Neural-network predictions

According to ML-r2SCAN+rVV10, amorphous Nb83Mo17 oxide (remark: a learned potential made the glass) has an E of 58 GPa.
At the ML-DFT-r2SCAN level, crystalline Hf3TiN4 deposited on Al2O3, with 7 interfacial O atoms per nm² (remark: a learned potential made the glass) shows an unrelaxed W_sep of 4.54 J/m^2.
At the ML-r2SCAN+U and PBEsol+U level, Y4VSbO10 (P2_1/c) shows a total (electronic + ionic) dielectric constant of 19.0.
At the ML-r2SCAN+rVV10 level, Cu6Sn5(001) covered by Y2C(0001) (remark: this method failed a lab check) shows a work per unit area to separate the interface into two free surfaces of 2.49 J/m^2.
According to ML-DFT-r2SCAN, Dy2Zr6Cr12Si3Ge (P3m1) has a modulus of rigidity of 66 GPa.
At the ML-DFT-r2SCAN level, Sc4TiGa4Ru3 (I-4m2) shows a predicted band gap E_g of 0.00 eV.
According to ML-r2SCAN with HSE06 band edges, the TiCo3/Ga2AsP(110) contact (remark: this method failed a lab check) has an n-type Schottky barrier height of 0.91 eV.
At the ML-DFT-r2SCAN level, the (20-1) surface of Zn3BaGe2 (C2/m) shows a surface energy per unit area of 0.66 J/m^2.
At the ML-r2SCAN+rVV10 level, Al0.49Zr0.29La0.22O0.45N0.8 glass (remark: a learned potential made the glass) shows an E_form of -2.17 eV atom⁻¹.
According to ML-r2SCAN+rVV10, Se56Te22Ge19S3 glass (remark: a learned potential made the glass) has an E_form of -0.08 eV atom⁻¹.
At the ML-r2SCAN+U level, ZnNiScO4 (C2/c) shows a modulus of rigidity of 69 GPa.
At the ML-r2SCAN+rVV10 with HSE06 band edges level, SrWO4(101)/CdTe(110), fit 2 shows a barrier height for holes going from the film to the substrate of -2.45 eV.
At the ML-r2SCAN+rVV10 level, monolayer ZrSe2 on TaSe2 shows an unrelaxed work of adhesion of 0.26 J/m^2.
According to ML-r2SCAN+U, MgHPO3·H2O (Ama2) has a bulk modulus of 42.1 GPa.
According to ML-DFT-HSE06, CaPoO3 (Pna21) has a predicted band gap E_g of 4.14 eV.
According to ML-DFT-r2SCAN, In0.39Zn0.31Ga0.3O1.345 glass (remark: a learned potential made the glass) has a static relative permittivity ε_r of 13.9.